| crystal | space group | functional | index of refraction at 589 nm |
|---|---|---|---|
| rhombohedral silver scandium telluride (Ag3ScTe3) | R-3, no. 148 | ML-r2SCAN shifted to the HSE06 gap | 4.27 |
| triclinic scandium aluminum chromium oxide (ScAlCr14O24) | P-1, no. 2 | ML-r2SCAN shifted to the HSE06 gap | 2.33 |